Machine-learning estimates, not calculations

formula, method, remark, separation work [J/m²]
Pm-3m ErMg(111) on P-3m1 Rb2PtC2(11-20), surrogate r2SCAN+rVV10, this method failed a lab check: work of separation, 1.49